Machine-learning estimates, not calculations

formula, space group, case, theory, remark, result
monoclinic HfO2, P21/c, N on O's site next to Ni on Hf's site, ML-predicted DFT-HSE06, shallow levels aren't counted, trap depth E_c − E_t (4+/3+) 5.3 eV
gallium monoarsenide (GaAs), -, complex of K substituting for Ga and Zn substituting for Ga, surrogate DFT-HSE06, shallow levels aren't counted, trap depth E_c − E_t (0/-) 1.17 eV
diamond cubic Si, Fd-3m, Te on Si's site next to interstitial Be, surrogate DFT-HSE06, shallow levels aren't counted, trap depth E_c − E_t (2+/+) 0.33 eV